Estimates for ideal, clean interfaces

| formula | functional | remark | work of separation [J/m^2] |
|---|---|---|---|
| Zr$_2$InN (0001) [P6$_3$/mmc]/RbYS$_2$ (10$\bar{1}$4) [R$\bar{3}$m] | ML-r2SCAN+rVV10 | this method failed a lab check: work of separation | 1.22 |
| LaRhO$_3$ (100) [Pnma]/YScO$_3$ (001) [Pnma] | ML-r2SCAN+rVV10 | - | 3.33 |
| HfN (001)/Al (001) interface | ML-r2SCAN+rVV10 | this method has passed no lab check, and failed one on pairs that react | 2.13 |
| MgBe$_2$N$_2$ (0001) [P$\bar{3}$m1]/RbDyO$_2$ (0001) [R$\bar{3}$m] | ML-r2SCAN+rVV10 | - | 0.2 |